A fitted model's guesses (not calculations)

When R-3m HgIn(01-12) on I-42d MgSiAs2(101) is calculated with ML-r2SCAN+rVV10 (remark: this method failed a lab check), the interfacial work of separation is 0.93 J m-2.
When I-42d CuBSe2(101) on F-43m GaAs(110) is calculated with ML-r2SCAN+rVV10 (remark: this method failed a lab check), the interfacial work of separation is 0.80 J m-2.
We ran ML-r2SCAN+rVV10 on triclinic HfZrO4(001) [baddeleyite (001)]/tetragonal ZnAl2Se4(100) (remark: this method failed a lab check) and found that its interfacial work of separation is 0.63 J m-2.
We ran ML-r2SCAN+rVV10 on trigonal Ta2C(0001)/cubic InP(111)B (remark: this method failed a lab check) and found that its interfacial work of separation is 3.80 J m-2.